Neural-network predictions for real and hypothetical materials (not first-principles results)

Calculations on the CuSe$_2$(010) (Pnnm)/TiNiSn(110) (F$\bar{4}$3m) interface with ML-r²SCAN+rVV10 with HSE06 band edges (remark: this method failed a lab check) yield an n-type Schottky barrier of 0.07 eV.

With ML-r²SCAN+rVV10 with HSE06 band edges, we obtain for the Sn(100) (I4$_1$/amd)/HfZrO$_4$(001) (P2$_1$) [ferroelectric hafnia (100)] interface (remark: this method failed a lab check) an n-type Schottky barrier of 1.47 eV.

Calculations on the YZn(110) (Pm$\bar{3}$m)/GaN(10$\bar{1}$0) (P6$_3$mc) interface with ML-r²SCAN+rVV10 with HSE06 band edges (remark: this method failed a lab check) yield an n-type Schottky barrier of 1.03 eV.

With ML-r²SCAN+rVV10 with HSE06 band edges, we obtain for the ScAs(100) (Fm$\bar{3}$m)/GaP(111)A (F$\bar{4}$3m) interface, fit 2 (remark: this method failed a lab check) an n-type Schottky barrier of 1.45 eV.

With ML-r²SCAN+rVV10 with HSE06 band edges, we obtain for the Ti$_3$B$_4$(001) (Immm)/K$_3$Sb(10$\bar{1}$0) (P6$_3$/mmc) interface, fit 2 (remark: this method failed a lab check) an n-type Schottky barrier of -0.33 eV.

With ML-r²SCAN+rVV10 with HSE06 band edges, we obtain for the Ti$_3$AlN(111) (Pm$\bar{3}$m)/RuIn$_3$(100) (P4$_2$/mnm) interface (remark: this method failed a lab check) an n-type Schottky barrier of 0.24 eV.

Calculations on the MgAg(110) (Pm$\bar{3}$m)/MgO(100) (Fm$\bar{3}$m) interface with ML-r²SCAN+rVV10 with HSE06 band edges (remark: this method failed a lab check) yield an n-type Schottky barrier of 3.07 eV.

Calculations on the CuAl$_2$(101) (I4/mcm)/GaSb(110) (F$\bar{4}$3m) interface with ML-r²SCAN+rVV10 with HSE06 band edges (remark: this method failed a lab check) yield an n-type Schottky barrier of 0.41 eV.

With ML-r²SCAN+rVV10 with HSE06 band edges, we obtain for Pm-3n W(100) on F-43m CuI(110) (remark: this method failed a lab check) an n-type Schottky barrier of 1.47 eV.

With ML-r²SCAN+rVV10 with HSE06 band edges, we obtain for Fm-3m VN(100) on R-3m B6As(10-11) (remark: this method failed a lab check) an n-type Schottky barrier of 1.58 eV.

With ML-r²SCAN+rVV10 with HSE06 band edges, we obtain for Pm-3m LaPd3(111) on P-3m1 BaMg2Sb2(0001) (remark: this method failed a lab check) an n-type Schottky barrier of 0.48 eV.

Calculations on the MoTe$_2$(001) (P2$_1$/m)/Sc$_2$S$_3$(001) (Fddd) interface with ML-r²SCAN+rVV10 with HSE06 band edges (remark: this method failed a lab check) yield an n-type Schottky barrier of 0.92 eV.

With ML-r²SCAN+rVV10 with HSE06 band edges, we obtain for the NbPd$_3$(001) (I4/mmm)/SnO$_2$(100) (P4$_2$/mnm) interface (remark: this method failed a lab check) an n-type Schottky barrier of -0.45 eV.

Calculations on Fm-3m TiN(100) on I-42m Cu2CdSnS4(001) with ML-r²SCAN+rVV10 with HSE06 band edges (remark: this method failed a lab check) yield an n-type Schottky barrier of 0.00 eV.

With ML-r²SCAN+rVV10 with HSE06 band edges, we obtain for the ZrB$_2$(10$\bar{1}$1) (P6/mmm)/XeF$_3$(010) (P2$_1$/c) interface, fit 2 (remark: this method failed a lab check) an n-type Schottky barrier of 1.50 eV.

Calculations on the Pt$_3$Si(10$\bar{1}$) (C2/m)/MnTe(0001) (P6$_3$/mmc) interface, fit 2 with ML-r²SCAN+rVV10 with HSE06 band edges (remark: this method failed a lab check) yield an n-type Schottky barrier of 1.03 eV.